Approximate values from a learned model for known or invented materials (not calculations).

Sr2ZnS3 [Fdd2, no. 43] by ML-HSE06, on the structure from r²SCAN+rVV10 -> ε∞ (HSE06) 4.64
TiO2 (101) [I41/amd]/cubic PbSe (100) interface by ML-r²SCAN+rVV10 with HSE06 band edges -> valence band lineup (film measured from the substrate) -3.53 eV
Ba3GeW2O9 [P63/mmc] by ML-DFT-r2SCAN -> bulk modulus K 137 GPa
SrCuAs [P63/mmc], Sr on Cu's site by ML-DFT-HSE06 (remark: further charges may be stable) -> charge-state transition level (+/0) referenced to the VBM 0.52 eV
Y2SnH2 [P-3m1] by ML-DFT-r2SCAN -> estimated bandgap 0.00 eV
Fe(110) on CaSnO3(001) (orthorhombic perovskite structure) by ML-r²SCAN+rVV10 with HSE06 band edges -> electron injection barrier 0.33 eV
a-Te0.5S0.5 by ML-r²SCAN+rVV10 (remark: a learned potential made the glass) -> density (d) 4.32 g cm⁻³
a-S25Se54Si21 by ML-DFT-r2SCAN (remark: a learned potential made the glass) -> static dielectric constant ε0 5.70